Learned estimates of DFT results for materials that may not exist (not simulated directly)

TaTiN (space group P4/nmm) by ML-r2SCAN meta-GGA -> phonon-limited resistivity at 300 K 22.1 μΩ cm
Pu5O2 (space group C2/c) by ML-DFT (PBEsol) -> phonon-limited resistivity at 300 K 194 μΩ cm
Ga6CrZnV10Nb2 (space group P4/mmm) by ML-DFT (PBEsol) -> phonon-limited resistivity at 300 K 87 μΩ cm
Al7Pd6Tb2LiSi2 (space group Cmmm) by ML-r2SCAN meta-GGA -> phonon-limited resistivity at 300 K 17.0 μΩ cm
V3Ru5 (space group Pbam) by ML-r2SCAN meta-GGA -> phonon-limited resistivity at 300 K 49 μΩ cm
BiCo (space group P4/mmm) by ML-DFT (PBEsol) -> phonon-limited resistivity at 300 K 29.5 μΩ cm
Rb5Te9Mo15S6 (space group P21/m) by ML-PBEsol+SOC -> phonon-limited resistivity at 300 K 186 μΩ cm
PdVSi (space group Pnma) by ML-r2SCAN meta-GGA -> phonon-limited resistivity at 300 K 115 μΩ cm